Learned estimates of DFT results

ML-r2SCAN+rVV10 run on P42/mnm MoO2(101) on P2/c ScTaO4(010) (remark: this method failed a lab check) finished: work of separation = 2.17 J/m²
ML-r2SCAN+rVV10 run on P63/mmc Ti2AlC(0001) with a Pn-3m Ag2O(100) overlayer (remark: this method failed a lab check) finished: work of separation = 5.89 J/m²